Task: estimate the ML-HSE06 result for Li2Ag2Mg2GeSiO8 in P21.
Answer: estimated fundamental gap including spin–orbit effects 3.10 eV

Q: What does ML-r2SCAN+U give for CrNbO6Sr2 in No. 194?
A: The estimated fundamental gap including spin–orbit effects is 1.89 eV.